Calculated results with some random noise added

Si, As_Si–B_Si pair
functional: approximate HSE
binding energy (positive if they attract) (Fermi level at mid-gap): 0.84 eV

Al, molybdenum–vacancy pair moving on the aluminum sublattice
functional: approximate r²SCAN
migration barrier (in all three dimensions): 3.14 eV

GaN, B_Ga–Zn_Ga pair
functional: approximate HSE
binding energy (positive if they attract) (between neutral defects): -0.2 eV

m-ZrO2, Ta_Zr–O_i pair
functional: approximate HSE
binding energy (positive if they attract) (Ta_Zr(+1) + O_i(+1) → Ta_Zr–O_i(+2)): -0.04 eV

4H-SiC (space group P6_3mc), Be_Si–Cl_C pair
functional: approximate HSE
binding energy (positive if they attract) (Fermi level at the conduction band's bottom): 2.34 eV

sapphire (Al2O3), C_Al–Mg_Al pair
functional: approximate HSE
transition level above valence band (+2/+1): 0.24 eV

ZnS (space group F-43m), P migration by the interstitial mechanism, zinc-blende, charge -1
functional: approximate r²SCAN
migration barrier (in all three dimensions): 0.3 eV

rutile GeO2 (space group P4_2/mnm), interstitial chromium diffusion, q = +3, unpaired electrons: 3
functional: approximate HSE
migration barrier (along [1 0 0]): 1.77 eV

wurtzite AlN (space group P63mc), B on Al's site next to Ge on Al's site
functional: approximate HSE
binding energy (positive if they attract) (B_Al(0) + Ge_Al(-1) → B_Al–Ge_Al(-1)): 0.22 eV

Cu2O (space group Pn-3m), vacancy of O next to a vacancy of O
functional: approximate HSE
binding energy (positive if they attract) (Fermi level at the valence band's top): -0.01 eV

α-quartz SiO2 (space group P3_221), interstitial hydrogen diffusion, q = -1
functional: approximate HSE
migration barrier (along [0 0 1]): 0.08 eV

HfSiO4 (space group I41/amd), Al on Si's site next to a vacancy of O
functional: approximate HSE
binding energy (positive if they attract) (Al_Si(-1) + v_O(-1) → Al_Si–v_O(-2)): -0.59 eV

ordered Hf0.5Zr0.5O2 (space group Pc), F_O–La_Zr pair, ordered alloy
functional: approximate HSE
binding energy (positive if they attract) (Fermi level at mid-gap): 0.77 eV

ZnSe, interstitial argon diffusion, q = 0
functional: approximate r²SCAN
migration barrier (in all three dimensions): 0.14 eV

monoclinic HfO2 (space group P2_1/c), Si_Hf–N_i pair
functional: approximate HSE
remark: N_i can rearrange into a lower defect
binding energy (positive if they attract) (Si_Hf(0) + N_i(+2) → Si_Hf–N_i(+2)): 1.87 eV

bixbyite Sc2O3 (space group Ia-3), interstitial tantalum diffusion, q = +2, unpaired electrons: 3
functional: approximate HSE
remark: If the spin changes on the way, to 1 unpaired electrons, the barrier in r2SCAN could be as low as 2.02 eV; If the spin changes on the way, to 1 unpaired electrons, the barrier in HSE06 could be as low as 2.12 eV
migration barrier (in all three dimensions): 2.88 eV